Properties predicted by machine learning for real and hypothetical materials (not first-principles results).

Crystal & Functional & Remark & Estimated Tauc bandgap Eg [eV] \\
\hline
amorphous Si₃₅.₆Al₁.₅O₄₂.₂N₂₀.₈ & ML-r2SCAN with HSE06's shift & a learned potential made the glass; this method failed a lab check & 5.49 \\
amorphous Si₂₃.₂Bi₁₆.₁O₄₁.₃N₁₉.₄ & ML-r2SCAN with HSE06's shift & a learned potential made the glass; this method failed a lab check & 3.41 \\